Learned estimates of DFT results for materials that may not exist:

Sc2Se2S (space group C2/m), (10-1) facet, from the bulk band edges | ML-r2SCAN | ionization energy 5.56 eV
DyRbP4O12 (space group C2/c), (001) facet, from the bulk band edges | ML-r2SCAN (remark: 4f levels left out) | ionization energy 7.60 eV
MgSiO3 (space group Pbcn), (001) surface, from the bulk band edges | ML-HSE06 | ionization energy 8.54 eV
Li8SnO6 (space group R-3), (0001) surface, from the bulk band edges | ML-r2SCAN | ionization energy 4.35 eV
Ca3FeMoO7 (space group Pcca), (210) surface, from the bulk band edges | ML-r²SCAN+U | ionization energy 4.42 eV
ordered Sn0.125Ge0.875Te (space group R3m), (11-20) facet, from the bulk band edges | ML-r²SCAN+rVV10 | ionization energy 4.47 eV
LiInNiWO6 (space group P21/m), (010) surface, from the bulk band edges | ML-r²SCAN+U | ionization energy 6.84 eV
Sb32O47Te (space group P1), (001) facet, from the bulk band edges | ML-HSE06 | ionization energy 5.54 eV
AlSr2N2H (space group Pnma), (100) facet, from the bulk band edges | ML-HSE06 | ionization energy 2.99 eV
SnMg3Rb4K2Ge2 (space group P63/mmc), (10-10) facet, from the bulk band edges | ML-r2SCAN | ionization energy 1.96 eV
Ag2VF6 (space group P42/mnm), (100) surface, from the bulk band edges | ML-r²SCAN+U | ionization energy 6.97 eV
BiNF3 (space group P42/n), (100) facet, from the bulk band edges | ML-HSE06 | ionization energy 9.00 eV
Eu2W3O12 (space group C2/c), (121) surface, from the bulk band edges | ML-r2SCAN | ionization energy 7.72 eV
Li2Ni5O6 (space group R-3m), (01-12) surface, from the bulk band edges | ML-r²SCAN+U | ionization energy 4.97 eV
Sn2SrO3 (space group C2/c), (111) facet, from the bulk band edges | ML-r2SCAN | ionization energy 4.29 eV
Mg2K3F7 (space group C2), (010) facet, from the bulk band edges | ML-r²SCAN+U | ionization energy 7.72 eV
CrCuF6 (space group R-3), (0001) facet, from the bulk band edges | ML-HSE06 | ionization energy 10.24 eV
Ba3GaAs3 (space group Cmce), (001) surface, from the bulk band edges | ML-r²SCAN+rVV10 | ionization energy 3.04 eV
Al4HgP4Se (space group R3m), (11-20) facet, from the bulk band edges | ML-HSE06 | ionization energy 5.84 eV
ZrAg2Te2S (space group Cmc21), (100) facet, from the bulk band edges | ML-r²SCAN+rVV10 | ionization energy 5.11 eV
K3TiO3NH2 (space group P-1), (011) facet, from the bulk band edges | ML-HSE06 | ionization energy 4.53 eV
BaLa2CoO5 (space group P4/mbm), (101) surface, from the bulk band edges | ML-r2SCAN | ionization energy 3.68 eV
NiBF5 (space group P4/n), (001) facet, from the bulk band edges | ML-r²SCAN+U | ionization energy 9.53 eV
Ge2SiSe6 (space group C2/c), (001) surface, from the bulk band edges | ML-HSE06 | ionization energy 6.16 eV